A fitted model's guesses for possibly hypothetical materials

[ML-DFT-r2SCAN] RuTi3 on amorphous HfO2 (remark: a learned potential made the glass; this method failed a lab check): metal gate effective work function = 3.59 eV
[ML-DFT-r2SCAN] PdSc6P2 (P-62m, no. 189): formation energy = -0.96 eV/atom
[ML-DFT-HSE06] PtCoSr3O6 (C2/c, no. 15): clamped-ion dielectric permittivity ε(∞) = 4.16
[ML-r2SCAN+U+rVV10] MoLi2OF6 (Cm, no. 8): bulk modulus = 29.9 GPa
[ML-r2SCAN+U] LiVO2 (R-3m): estimated VBM–CBM gap = 1.03 eV
[ML-DFT-r2SCAN] a-Al0.4Te0.27Sc0.26Ti0.07O1.67 (remark: a learned potential made the glass): energy of formation = -2.73 eV/atom
[ML-DFT-r2SCAN] Ti (P63/mmc, no. 194), dilute Ga solute: enthalpy of solution from the pure element = -1.15 eV
[ML-DFT-HSE06] Cu4GeS4 (P21/c) (remark: without LO-TO splitting): highest optical phonon frequency at Γ = 413 cm⁻¹
[ML-DFT-r2SCAN] GaPt on amorphous HfO2 (remark: a learned potential made the glass; this method failed a lab check): metal gate effective work function = 4.17 eV
[ML-r2SCAN+D3] a-As0.53Se0.39Ge0.04S0.04 (remark: a learned potential made the glass): energy of formation = 0.01 eV/atom
[ML-DFT-r2SCAN] V on amorphous HfSiO4 (remark: a learned potential made the glass): rigid work of separation = 2.49 J m⁻²
[ML-DFT-r2SCAN] PdCoTe (I4mm, no. 107): modulus of rigidity = 33.9 GPa
[ML-r2SCAN+rVV10] F-43m InSb(110) covered by I-42d AgInS2(110) (remark: this method failed a lab check): interfacial work of separation = 0.61 J m⁻²
[ML-DFT-r2SCAN] Al3Ru on amorphous HfO2 (remark: a learned potential made the glass): rigid work of separation = 2.07 J m⁻²
[ML-DFT-HSE06] Sr8Mg2Ge5Te12S8 (P-1): clamped-ion dielectric permittivity ε(∞) = 6.65
[ML-DFT-HSE06] BaMo4O16P2 (I-42m, no. 121), rhenium on the molybdenum site (remark: further charges may be stable): (−1/0) charge transition level above the VBM = 2.49 eV